Machine-learning estimates, not calculations

- Co (10-10) (P6_3/mmc)/TiCoSb (110) (F-43m) interface: estimated r2SCAN+rVV10 (remark: this method failed a lab check: work of separation) work of separation 3.38 J/m²
- film of V (110) on layered boron nitride-type BN (0001): estimated r2SCAN+rVV10 (remark: this method failed its lab check) work of separation 1.14 J/m²
- TmAu (111) (Pm-3m)/LiCl (100) (Fm-3m) interface: estimated r2SCAN+rVV10 (remark: this method failed a lab check: work of separation) work of separation 0.59 J/m²
- VTc (110) (Pm-3m)/MgAl2Se4 (0001) (R-3m) interface: estimated r2SCAN+rVV10 (remark: this method failed a lab check: work of separation) work of separation 0.79 J/m²
- Na (100) (Im-3m)/LuS (100) (Fm-3m) interface: estimated r2SCAN+rVV10 work of separation 0.42 J/m²
- Fm-3m Li2S(111) on Fm-3m K2S(110): estimated r2SCAN+rVV10 work of separation 0.4 J/m²
- Zr5Ge3 (10-10) (P6_3/mcm)/CsCl (110) (Pm-3m) interface: estimated r2SCAN+rVV10 (remark: this method failed a lab check: work of separation) work of separation 0.85 J/m²
- V2C (010) (Pbcn)/MgAg (110) (Pm-3m) interface: estimated r2SCAN+rVV10 work of separation 2.66 J/m²
- P42/mnm CoGa3(001) on I41md NbAs(101): estimated r2SCAN+rVV10 work of separation 2.59 J/m²
- SnO2 (100) (P4_2/mnm)/RbTmS2 (10-11) (R-3m) interface: estimated r2SCAN+rVV10 work of separation 0.69 J/m²
- Tb (10-11) (P6_3/mmc)/TaN (100) (Fm-3m) interface: estimated r2SCAN+rVV10 work of separation 2.83 J/m²
- Co2MnGa (111) (Fm-3m)/CuBS2 (110) (I-42d) interface: estimated r2SCAN+rVV10 (remark: this method failed a lab check: work of separation) work of separation 2.05 J/m²